Predictions of a model fitted to DFT for known or invented materials (not first-principles results).

crystal; space group; theory; predicted direct-gap volume deformation potential a_V [eV]
Sr3NiO4; C2/m; ML-r2SCAN meta-GGA; 0.98